Estimated by a model fitted to DFT

* o-HfO2 (space group Pca21), Li_Hf substitution paired with a Be_i interstitial: estimated HSE06 pair binding energy (Li_Hf(-1) + Be_i(+2) → Li_Hf–Be_i(+1)) 1.54 eV
* 3C-SiC, vacancy of C next to interstitial Cr: ML-estimated HSE06 binding energy (positive if they attract) (Fermi level at the conduction band's bottom) 3.02 eV